Rough figures, taken from calculations and perturbed at random

| Crystal | Space group | Case | Functional | Remark | Result |
|---|---|---|---|---|---|
| monoclinic ZrO2 | P21/c | Ge atom occupying a Zr site paired with an extra, interstitial F atom | approximate HSE06 | Ge_Zr–F_i can rearrange into a lower defect | 0/-1 thermodynamic level (from VBM) 1.47 eV |
| NiSi | Pnma | zirconium migration by the vacancy mechanism, orthorhombic, on Ni's site, paired with a vacancy of Ni | approximate r2SCAN | - | activation energy for migration (along [0 1 0]) 2.28 eV |
| Si2N2O | Cmc21 | N_O-N_O complex | approximate HSE06 | - | charge-conserving binding energy for N_O(0) + N_O(0) → N_O–N_O(0) 0.36 eV |
| rock-salt MgO | - | Li_Mg bound to a nearest-neighbour Mg vacancy with charge -3 | approximate r2SCAN | The guest and the vacancy have formal charges of one sign, so they may repel, and be kept together only by the definition | migration enthalpy (in all three dimensions) 1.4 eV |
| 2H-MoS2 | P63/mmc | substitutional O on the S site and a vacancy on the Mo sublattice side by side | approximate HSE06 | - | binding energy (positive if they attract) (between neutral defects) 0.76 eV |
| wurtzite AlN | - | nitrogen vacancy beside zinc on the aluminum site | approximate HSE06 | - | binding energy associated with Zn_Al(-1) + v_N(+2) → Zn_Al–v_N(+1) 1.71 eV |
| α-quartz SiO2 | - | C occupying one Si site directly beside one Cu atom in an interstitial position | approximate HSE06 | the host may rearrange around C_Si–Cu_i(-1); C_Si–Cu_i can rearrange into a lower defect | transition level above valence band (0/-1) 4.33 eV |
| GaN | - | interstitial Co in the +1 charge state, wurtzite, unpaired electrons: 2 | approximate r2SCAN | - | hopping barrier for long-range diffusion (within the (0 0 1) plane) 0.74 eV |
| α-Al2O3 | R-3c | vacancy on the O sublattice immediately neighbouring C on the O sublattice | approximate HSE06 | - | binding energy (positive if they attract) (C_O(0) + v_O(+1) → C_O–v_O(+1)) 1.11 eV |
| HfO2 | Pca21 | Si_Hf substitutional defect as a nearest neighbour of a single O vacancy | approximate HSE06 | - | binding energy of the pair in charge state 0 0.78 eV |
| zinc-blende AlAs | - | oxygen atom occupying an arsenic site paired with silicon replacing an aluminum atom | approximate HSE06 | - | E_B (neutral) 2 eV |
| hafnon, HfSiO4 | - | P on Si's site next to Ti on Hf's site | approximate HSE06 | - | reaction energy gain for P_Si(+1) + Ti_Hf(-1) → P_Si–Ti_Hf(0) 0.5 eV |
| rhombohedral LaAlO3 | - | vacancy on the La site beside substitutional Mg on the Al sublattice | approximate HSE06 | - | binding energy (positive if they attract) (Mg_Al(-1) + v_La(-2) → Mg_Al–v_La(-3)) -0.1 eV |
| beta-Ga2O3 | - | F_O-N_O pair | approximate HSE06 | F_O–N_O(+4) may not be converged | transition level above valence band (+4/+2) 0.79 eV |
| rutile SnO2 | P42/mnm | Zn replacing a Sn atom beside Sb in place of one Sn atom | approximate HSE06 | - | transition level above valence band (+1/0) 1.04 eV |
| β-Si3N4 | - | nearest-neighbour configuration of an empty N lattice site and a vacancy on the Si sublattice | approximate HSE06 | v_N–v_Si(-4) may not be converged; at or just beyond a band edge in HSE06 | -3/-4 level below the conduction band minimum -0.33 eV |
| C | - | Sb_int^+1, diamond-cubic, unpaired electrons: 2 | approximate r2SCAN | The final single points moved r2SCAN's barrier by +0.16 eV, so it depends on the k-points, or on which electronic state a run finds; If the spin changes on the way, to 0 unpaired electrons, the barrier in r2SCAN could be as low as 5.20 eV; If the spin changes on the way, to 0 unpaired electrons, the barrier in HSE06 could be as low as 5.27 eV | migration barrier (in all three dimensions) 6.36 eV |
| rutile GeO2 | - | Al-on-Ge substitution as a nearest neighbour of Al substituting for Ge | approximate HSE06 | - | binding energy with pair and constituents neutral 0.28 eV |
| zircon, ZrSiO4 | - | vacancy of Si next to interstitial H | approximate HSE06 | the host may rearrange around v_Si–H_i(0); v_Si(0) can rearrange into a lower defect; the host may rearrange around v_Si(0); v_Si can rearrange into a lower defect | binding energy of the neutral pair 5.91 eV |
| bixbyite Y2O3 | - | F-on-O substitution adjacent to Hf at a site normally held by Y | approximate HSE06 | - | thermodynamic +2/0 level above the valence band 4.81 eV |
| zinc-blende GaAs | - | one Mg atom in place of a host Ga atom directly beside a single Zn atom replacing Ga | approximate HSE06 | Mg_Ga–Zn_Ga(-1) may not be converged | energy lowering upon pairing, Mg_Ga(-1) + Zn_Ga(-1) + h⁺ → Mg_Ga–Zn_Ga(-1) -0.6 eV |
| ZnSe | - | Ga_Zn + V_Zn complex in the -1 charge state, zinc-blende | approximate HSE06 | - | diffusion barrier (in all three dimensions) 2.17 eV |
| CuAu-type InGaAs2 | - | missing In atom beside Be on the Ga site, an ordered alloy | approximate HSE06 | Be_Ga–v_In(0) can rearrange into a lower defect; the host may rearrange around Be_Ga–v_In(0); Be_Ga–v_In can rearrange into a lower defect; v_In can rearrange into a lower defect | equilibrium binding energy at the valence band's top 1.01 eV |
| diamond-cubic Ge | Fd-3m | As on Ge's site next to Sn on Ge's site | approximate HSE06 | - | binding energy (positive if they attract) (Fermi level at the valence band's top) -0.02 eV |